Formula & Space group & Case & Theory & Remark & Result \\
\hline
a-Hf-Sc-O-N (cation ratio Hf:Sc = 60:40, N/(N+O) = 0.34) & - & - & ML-r²SCAN & a learned potential made the glass & static relative permittivity ε$_{r}$ 23.3 \\
NbInBa$_{2}$O$_{6}$ & P2$_{1}$/c & O-site vacancy & ML-r2SCAN with HSE06 band edges & further charges may be stable & acceptor ionization energy (0/−) 4.33 eV \\
Zn$_{40}$Fe$_{15}$As & P1 & - & ML-r²SCAN & - & shear modulus 44.6 GPa \\
TaInSr$_{2}$O$_{6}$ & C222$_{1}$ & single In ↔ Ta site swap, charge: 0 & ML-r²SCAN & - & energy cost of swapping two nearby atoms 0.88 eV \\
film of Au$_{2}$Ga on diamond(001) & - & - & ML-r2SCAN with HSE06 band edges & this method failed a lab check & n-type SBH 4.59 eV \\
film of Nb$_{3}$Ga$_{2}$ on BAs(110) & - & - & ML-r²SCAN & - & specific interface energy γ$_{i}$ 1.33 J/m² \\
AuCuSc$_{2}$S$_{2}$O$_{2}$ & Cmc2$_{1}$ & - & ML-r²SCAN & - & formation energy from the elements -2.11 eV per atom \\
Sc5Sn3C4 & P4/mbm & - & ML-r²SCAN & - & ρ(300 K) 36.8 micro-ohm cm \\